Estimates, from a fitted model

Columns: ML-estimated band gap [eV]; ML-estimated thermal conductivity [W/(m K)]; ML-estimated atomic volume Ω [Å³ per atom]; ML-estimated formation enthalpy [eV/atom]
K2Mn2.82Zn0.18TiO8 (Fd-3m, No. 227): 1.65 2.3 12.97 -2.36
Na2EuCd0.98Hg0.02Sb2: 0.65 1.1 28.9 -0.71
Cu2GeSe1.32S1.68: 1.35 1.5 19.90 -0.34
LiRbTeH6O6: 4.64 0.9 11.36 -1.30
Na0.94Rb0.06YTe4O10: 3.86 1.1 16.36 -1.73
TaSmSr2O6: 4.44 2.1 14.50 -3.45
BaHo2S4 (Pnma): 2.88 1.6 25.4 -2.43
CsDy2Ag3S5: 2.35 0.62 23.8 -1.36
ClS2O6: 5.13 2.4 16.26 -1.06
SrGa2S4 (Fddd): 3.95 2.2 23.6 -1.39
Na2KN: 1.07 3.8 23.8 0.18
iron germanium sulfide: 1.01 2.1 18.74 -0.52
ordered Hf0.5Ti0.5Se2: 0.31 2.7 23.0 -1.33
SnHgSrTe4: 0.98 0.45 34.4 -0.67
Tl1.6Cu0.4Se: 0.60 0.43 27.2 -0.32
Bi0.72Dy0.28VO4: 2.62 1.5 13.82 -2.27
Li0.7K0.3Sb: 0.64 1.3 27.6 -0.44
Na0.25K0.75Cl: 8.23 3.3 28.8 -2.23
GaCuP2Se6: 1.74 2.1 23.0 -0.33
CeTl2Te0.06P1.94S7: 2.34 0.68 25.4 -0.89
Tl2Ag0.15Cu0.85I3: 2.34 0.28 34.6 -0.52
Bi2SnS4: 0.78 0.8 24.9 -0.40
TaNaRb2S4: 3.21 0.8 29.9 -1.39
BaCu2Sn0.89Ge0.11Se4: 1.61 0.76 26.2 -0.84
Ba4Ga4SiSe12: 2.63 0.67 28.5 -1.43
Nb2.97Ta0.03Sb2Te5: 0.34 3.2 23.8 -0.50
As3InSr3: 1.00 1.2 29.2 -1.10
Cs0.8Na1.2Se (Fm-3m, No. 225): 2.66 1.0 33.0 -1.28
TmBr2: 1.38 1.7 30.0 -1.90
Sc0.51Ga0.49N: 3.42 15 12.06 -1.33
VSbO3: 1.09 2.9 12.24 -2.04
Yb2Ge2SbO4: 1.08 2.3 16.06 -2.18